# Predictions of a model fitted to DFT (not simulated directly)

| formula | space group | functional | C44 [GPa] |
|---|---|---|---|
| LiNaRbBr3 | C2/m | ML-r²SCAN+rVV10 | 8 |